# Machine-learning estimates for materials that may not exist (not simulated directly)

Formula & Space group & System & Theory & Remark & Result \\
\hline
GaSb/Ga0.125Al0.875Sb interface, coherently strained to (001)-oriented InP & - & - & ML-HSE06 + spin-orbit coupling & this method failed a lab check & hole barrier from the first layer into the second 0.41 eV \\
In2TeS4 & I4/m & at 300 kelvin & ML-r²SCAN & - & isotopically pure lattice thermal conductivity 4.0 W/(m K) \\
indium gallium telluride (InGa2Te3) & C2/m & Se_Te defect, under the most favorable growth conditions for the defect & ML-r²SCAN+rVV10 with HSE06 band edges & further charges may be stable & formation energy with Fermi level in mid gap 0.02 eV \\
In2As2Pd2WO13 & C2/c & - & ML-r²SCAN & - & electronic permittivity 5.12 \\
ScOCl (2L) & - & - & ML-r²SCAN+rVV10 & this method failed a lab check & work of separation 0.209 J/m² \\
a-Al0.9Tm0.1O1.5/4H-SiC stack & - & - & ML-r²SCAN with hybrid band edges & a learned potential made the glass; this method failed a lab check; 4f levels left out & electron barrier 0.94 eV \\
amorphous (SiO2)0.67(WO3)0.266(In2O3)0.064 & - & - & ML-r²SCAN with HSE06's shift & a learned potential made the glass; this method failed a lab check & predicted Tauc gap 4.50 eV \\
Ti-Fe-Ga compound TiFe4Ga3 & Pmmm & (010) slab & ML-r²SCAN & - & surface energy 1.62 J/m² \\